| Formula | Space group | Functional | Plasma energy [eV] |
|---|---|---|---|
| YFe2IrO8 | Amm2 | ML-r²SCAN | 0.9 |